Properties predicted by machine learning:

ML-r²SCAN run on TeSO₆ (C2/m, no. 12) finished: predicted bandgap = 1.52 eV